crystal; symmetry; method; E_coh with spin-orbit coupling [eV atom⁻¹]
C2H6AlBr3Te; Pbcm, No. 57; ML-r2SCAN+rVV10; 3.49
PdPtSc4; Amm2, No. 38; ML-r2SCAN; 5.06
Li4Cu3Sn4Bi9Sb3; P-1, No. 2; ML-r2SCAN+rVV10; 2.64
SrLa4Al6O16; Pm; ML-r2SCAN; 6.69
CsPF6; R-3m; ML-r2SCAN; 4.30
Cs2ZrTe2Se; C2/m, No. 12; ML-r2SCAN; 3.63
Cu2ZrNi9; R-3m, No. 166; ML-r2SCAN; 4.64
Sr3LaMg3Pt4Rh9; C2221, No. 20; ML-r2SCAN; 4.65
Fe3SnP; Pm-3m, No. 221; ML-r2SCAN; 4.07
MgZr4Al3; R-3m, No. 166; ML-r2SCAN; 4.73
BiSbI6; C2/m, No. 12; ML-r2SCAN+rVV10; 1.88
RhTlMg4; I4/mcm, No. 140; ML-r2SCAN; 2.52
RaIn2GeSe6; P1, No. 1; ML-r2SCAN+rVV10; 3.56
RhIrGaZn; P4mm, No. 99; ML-r2SCAN; 4.50
Ir5Zn2AlMg2; P4/mbm, No. 127; ML-r2SCAN; 4.59
Sc8Pt; Fmmm, No. 69; ML-r2SCAN; 4.39